Surrogate-model predictions

crystal, space group, system, method, migration barrier [eV]
monoclinic zirconium(IV) oxide, #14, "O-vacancy-assisted migration of O-site As, 1+ charge state", estimated HSE06 hybrid DFT, 2.61
cuprite red copper oxide, #224, "migration of the Zr interstitial, 4+ charge state", estimated r2SCAN meta-GGA, 0.99